{"formula": "scandium platinum oxide (Sc3PtO)", "sg": "Cmcm, orthorhombic", "xc": "ML-r²SCAN", "plasma energy [eV]": 2.54}
{"formula": "YNbO2(TeO3)2", "sg": "C2/m, monoclinic", "xc": "ML-r²SCAN", "hole effective mass m_p* [m0]": 1.88}